Surrogate-model predictions

crystal, space group, system, method, result
wurtzite ZnO, -, substitutional Al on the Zn site with an extra Zn atom between lattice sites as its nearest neighbour, ML-estimated HSE06, binding energy of the +1 complex -0.68 eV
ceria (CeO2), Fm-3m, complex of a single K interstitial and Zr occupying one Ce site at nearest-neighbour separation, ML-predicted HSE06, association energy for Zr_Ce(0) + K_i(+1) → Zr_Ce–K_i(+1) 0.39 eV
CuAu-I ordered InGaAs2, P-4m2, "Ba substituting for In with the S_As substitutional defect as its nearest neighbour, an ordered alloy", estimated HSE06, binding energy for all-neutral constituents 1.31 eV
zinc-blende GaAs, -, O interstitial and Zn at a site normally held by Ga on neighbouring sites, ML-predicted HSE06, binding energy for E_F pinned at the valence band's top 0.03 eV
4H-SiC, -, substitutional Mo on the Si site paired with Cl substituting for C at nearest-neighbour distance, ML-predicted HSE06, complex binding energy with E_F at mid-gap 1.36 eV
MgO, Fm-3m, F_O-Ge_Mg complex, estimated HSE06, pair binding energy (F_O(+1) + Ge_Mg(0) → F_O–Ge_Mg(+1)) 0.5 eV
C-type Y2O3, -, nearest-neighbour pair of a single Nb atom replacing Y and an empty Y lattice site, ML-HSE06, binding energy (positive if they attract) (Nb_Y(+2) + v_Y(-3) → Nb_Y–v_Y(-1)) 2.05 eV
germanium, -, Te_Ge-Cu_i pair, surrogate HSE06, "energy lowering upon pairing, Te_Ge(+2) + Cu_i(+1) + 2 e⁻ → Te_Ge–Cu_i(+1) 0.01 eV"